A fitted model's guesses for real and hypothetical materials (not simulated directly):

When a-Hf0.61P0.25Zr0.14O2.125 is calculated with ML-r²SCAN (remark: a learned potential made the glass), the static dielectric constant is 13.8.

We ran ML-r²SCAN on a (10-11) slab of ordered BaSi1.2Ge0.8N2O2 [R-3m] and found that its ionization potential is 4.55 eV.

We ran ML-r2SCAN+rVV10 on Pd3LaTe4 [P-3m1] and found that its predicted band gap is 0.00 eV.

When the (0001) surface of BaB3C12N3H [P-6] is calculated with ML-r²SCAN, the adsorption energy of F by r2SCAN is -0.68 eV.

When ZnSe(001) contacted by Pt5Ga3 is calculated with ML-r2SCAN with HSE06 band edges (remark: this method failed a lab check), the electron barrier is 1.13 eV.

We ran ML-r2SCAN+rVV10 with HSE06 band edges on Fd-3m LuIr2(110) on R-3m Bi2Se3(0001) (remark: this method failed a lab check) and found that its electron barrier is -0.50 eV.

We ran ML-r2SCAN+U+rVV10 on CrF5 [Pbcm] and found that its bulk modulus is 18.0 GPa.

We ran ML-r2SCAN+rVV10 on monolayer α-In2Se3 (octahedral In down) on Ag(100) and found that its unrelaxed work of separation is 0.91 J/m².

We ran an ML model of a dielectric-dependent hybrid + SOC on the SrTi0.5Zr0.5O3–Ba0.5Ca0.5Zr0.25Hf0.75O3 heterointerface on a (001) Y0.5Bi0.5Ga0.75Lu0.25O3 substrate (remark: this method failed a lab check) and found that its hole barrier from the first layer into the second is 0.24 eV.

When a crystalline WZr electrode on a-Al2O3 is calculated with ML-r²SCAN (remark: a learned potential made the glass; this method failed a lab check), the effective work function is 3.77 eV.

When the 1L HfSe2/NbSe2 interface is calculated with ML-r2SCAN+rVV10 with HSE06 band edges (remark: this method failed a lab check), the electron barrier is 0.88 eV.

When CeAl [Pm-3m] is calculated with ML-r²SCAN, the bulk modulus is 54 GPa.

When the 1L MoTe2/1T-TaS2 interface is calculated with ML-r2SCAN+rVV10 with HSE06 band edges (remark: this method failed a lab check), the electron barrier is 1.16 eV.

We ran ML-r2SCAN+rVV10 with HSE06 band edges on the point defect Al_Sn in CaZnSn2Sb4 [I-4] (remark: further charges may be stable) and found that its transition level above valence band (0/-1) is 0.02 eV.

We ran ML-r2SCAN+rVV10 on the 1L HfS2/Ni(100) interface and found that its unrelaxed work of separation is 1.76 J/m².

When GdCdBiO4 [R3c] is calculated with ML-HSE06, the predicted band gap is 3.62 eV.

We ran ML-r2SCAN with HSE06 band edges on AlN(0001) contacted by PtPb4 (remark: this method failed a lab check) and found that its electron barrier is 2.38 eV.

We ran ML-r2SCAN with HSE06 band edges on the point defect Fe_Sn in TiSnO4 [Cm] (remark: further charges may be stable) and found that its transition level above valence band (0/-1) is 1.25 eV.

When an isolated Ti solute atom in Os [Im-3m] is calculated with ML-r²SCAN, the heat of solution from its element is -1.60 eV.

We ran ML-r2SCAN with HSE06 band edges on InGaP2(110) contacted by TaNi3 (remark: this method failed a lab check) and found that its electron barrier is 0.81 eV.

We ran ML-r²SCAN on Ta3Ir4Al2Sb3 [P-42m] and found that its electronic permittivity by r2SCAN is 16.9.

When Mg6BiTl [Cmc21] is calculated with ML-r²SCAN, the predicted band gap is 0.00 eV.

When Ga2Mo6N9 [P-62m] is calculated with ML-r2SCAN+rVV10, the predicted band gap is 0.00 eV.

When Zn2B13C2 [Pnma] is calculated with ML-r²SCAN, the mean linear thermal expansion at 300 K is 4.7 ppm/K.

When Mn3Al [I4/mmm] is calculated with ML-PBEsol, the resistivity at 300 K is 54 μΩ cm.

We ran ML-r2SCAN+rVV10 on Sr2Al2ZnAs2Se9 [P21/c] and found that its hole mass is 2.28 m_e.

We ran ML-r²SCAN on a (10-11) slab of Ti5Zn4Sn12Ir9Au4 [R-3m] and found that its work function is 4.45 eV.

We ran an ML model of a dielectric-dependent hybrid + SOC on the β-Ga1.5In0.5O3–β-Al0.5In0.25Ga1.25O3 heterointerface on a (010) β-Al1.25In0.25Ga0.5O3 substrate (remark: this method failed a lab check) and found that its electron barrier from the first layer into the second is 0.76 eV.

When a-Si0.64P0.36O2.18 is calculated with ML-r2SCAN+rVV10 (remark: a learned potential made the glass), the formation energy is -2.69 eV/atom.

We ran ML-HSE06 on Zn12Sb3P3I2F4 [P21/c] and found that its predicted band gap is 1.56 eV.

We ran an ML model of a learned potential on a-As31Ga11S42Se16 and found that its density is 3.55 g/cm³.

We ran an ML model of a dielectric-dependent hybrid + SOC on the PbGe0.75Ti0.25O3–AgSb0.25Ta0.75O3 heterointerface on a (001) SrTiO3 substrate (remark: this method failed a lab check) and found that its hole barrier from the first layer into the second is 0.46 eV.